# Surrogate-model predictions for known or invented materials (not first-principles results)

crystal	symmetry	theory	result
YNiSb(110)/AlInAs2(100) [zincblende (110)] junction	-	ML-r2SCAN+rVV10 with HSE06 band edges	conduction-band offset (YNiSb minus AlInAs2) -0.34 eV
SnMoPbO6	Cc	ML-r2SCAN+U shifted to the HSE06 gap	optical birefringence (λ → ∞) 0.055
Ta2Fe3Pd3	Pmmm	ML-r²SCAN	smallest principal value of unscreened ħω_p 3.36 eV
Sr3MgTc4Ag15	No. 131	ML-r²SCAN	interband part of Im ε(ω) at a photon energy of 5 eV 4.19